# ML estimates (not calculations)

## Fe4Si3 (space group I222)
ML-r²SCAN results
absolute DOS spin polarization at E_F: 29 %

## La5BiSb4 (space group I4/mmm)
ML-r2SCAN+rVV10 results
ρ × λ (worst axis): 246 ×10⁻¹⁶ Ω m²